Estimated by a model fitted to DFT

{"formula": "zinc-blende GaP", "sg": "F-43m", "case": "Te_P-Y_Ga complex", "xc": "estimated HSE06", "binding energy of the complex formed via Te_P(+1) + Y_Ga(0) → Te_P–Y_Ga(+1) [eV]": -0.01}
{"formula": "cuprite Cu2O", "case": "As in place of one O atom next to a H_i interstitial", "xc": "ML-estimated HSE06", "binding energy (positive if they attract) (between neutral defects) [eV]": 1.15}
{"formula": "bixbyite Y2O3", "case": "H_i interstitial beside substitutional Be on the Y sublattice", "xc": "ML-HSE06", "binding energy (positive if they attract) (Be_Y(-1) + H_i(+1) → Be_Y–H_i(0)) [eV]": 1.19}
{"formula": "zinc-blende BAs", "case": "H_int(+1)", "xc": "surrogate HSE06", "migration barrier [eV]": 0.61}
{"formula": "antiferrodistortive SrTiO3", "case": "one Zr atom in place of a host Sr atom immediately neighbouring Si occupying one Ti site", "xc": "ML-HSE06", "binding energy of the pair in charge state 0 [eV]": -0.09}
{"formula": "zinc-blende GaAs", "case": "Sr on the Ga sublattice and Be occupying one Ga site on neighbouring sites", "xc": "ML-predicted HSE06", "remark": "shallow levels aren't counted", "(-1/-2) level measured from the valence band maximum [eV]": 0.51}
{"formula": "wurtzite GaN", "case": "interstitial O beside a Li atom occupying a Ga site", "xc": "surrogate HSE06", "remark": "shallow levels aren't counted", "CBM-referenced depth of ε(+1/0) [eV]": 2.7}
{"formula": "4H-SiC", "case": "one Sc atom in place of a host Si atom as a nearest neighbour of the Zn_Si substitutional defect", "xc": "surrogate HSE06", "defect-pair binding energy for Sc_Si(0) + Zn_Si(-1) → Sc_Si–Zn_Si(-1) [eV]": 0.43}
{"formula": "zinc-blende InP", "case": "interstitial Ge atom [0]", "xc": "ML-r2SCAN", "rate-limiting migration barrier [eV]": 0.83}
{"formula": "hexagonal La2O3", "sg": "P-3m1", "case": "Zr substituting for La next to a Ni_i interstitial", "xc": "surrogate HSE06", "equilibrium binding energy at the conduction band's bottom [eV]": 0.57}
{"formula": "YOF", "case": "Sb interstitial in charge state +3, rhombohedral", "xc": "ML-predicted r2SCAN", "migration energy [eV]": 2.08}
{"formula": "diamond cubic Si", "case": "O interstitial paired with one Mn atom in an interstitial position at nearest-neighbour distance", "xc": "ML-HSE06", "binding energy (positive if they attract) (between neutral defects) [eV]": 0.65}
{"formula": "monoclinic HfO2", "case": "nearest-neighbor pair of interstitial carbon and manganese substituting for hafnium", "xc": "ML-predicted HSE06", "binding energy (positive if they attract) (between neutral defects) [eV]": 3.42}
{"formula": "alpha-quartz SiO2", "case": "Ba on the Si site paired with a Ga atom occupying a Si site", "xc": "ML-predicted HSE06", "remark": "shallow levels aren't counted", "transition level for -1/-2 relative to the VBM [eV]": 3.69}
{"formula": "bixbyite In2O3", "case": "Ca on In's site next to a vacancy of In", "xc": "surrogate HSE06", "binding energy associated with Ca_In(-1) + v_In(-3) → Ca_In–v_In(-4) [eV]": -0.97}
{"formula": "litharge-type SnO", "case": "complex of a carbon atom occupying an oxygen site and yttrium replacing a tin atom", "xc": "estimated HSE06", "remark": "shallow levels aren't counted", "+2/+1 thermodynamic level (from VBM) [eV]": 0.06}